Estimates from a network trained on simulations for real and hypothetical materials

Formula	Symmetry	System	Functional	Remark	Result
Li<sub>3</sub>VIn<sub>3</sub>Sb<sub>3</sub>Au<sub>6</sub>(010)	Cmmm, orthorhombic	-	an ML model of the study of adsorption in HSE06 (starting from r²SCAN's structures)	-	adsorption energy of O by HSE06 1.22 eV
gallium(III) arsenide	F-43m, cubic	silver atom occupying a gallium lattice site (AgGa), in the growth that favours it most	ML-r²SCAN with HSE06 band edges	further charges may be stable	formation energy with Fermi level in mid gap 1.20 eV
AlZn2CdSb2I12	P-1	-	ML-r2SCAN	-	electronic permittivity by r2SCAN 5.12
Ta3Co2Sn2Sb4Rh17	P4/mmm	-	ML-r2SCAN	-	formation energy -0.42 eV per atom
Hg3ZrO2F6	P-3m1	-	ML-HSE06	-	estimated band gap 3.97 eV
WSi<sub>2</sub>(101) [I4/mmm] on top of Ba<sub>2</sub>HfS<sub>4</sub>(001) [I4/mmm]	-	-	ML-r²SCAN+rVV10	this method failed a lab check	work of separation 0.91 J/m²
Ga3CoAs4	P-43m	Mg on Ga's site, in the growth that favours it most	ML-r²SCAN with HSE06 band edges	further charges may be stable	formation energy with Fermi level in mid gap 0.49 eV
junction between Hg<sub>0.625</sub>Cd<sub>0.375</sub>Se<sub>0.125</sub>Te<sub>0.875</sub> and Hg<sub>0.375</sub>Cd<sub>0.625</sub>S<sub>0.3125</sub>Te<sub>0.6875</sub>, (001) orientation, at the in-plane lattice constant of CdTe	-	-	ML-HSE06 + spin-orbit coupling	this method failed a lab check	hole barrier from the first layer into the second 0.17 eV
AgCdInSe3	Cm	Y on Cd's site	ML-DD-RSH-CAM	further charges may be stable	transition level above valence band (+1/0) 1.05 eV
Be(0001) on AlF3(11−20) (rhombohedral trifluoride structure)	-	-	ML-r²SCAN+rVV10	this method failed a lab check	work of separation 0.19 J/m²
Re<sub>3</sub>Tc<sub>3</sub>MnB<sub>3</sub>	P6<sub>3</sub>mc, hexagonal	-	ML-r2SCAN	-	shear modulus 156 GPa
1L MoSe<sub>2</sub>/Td-WTe<sub>2</sub>	-	-	ML-r²SCAN+rVV10	-	unrelaxed work of separation 0.27 J/m²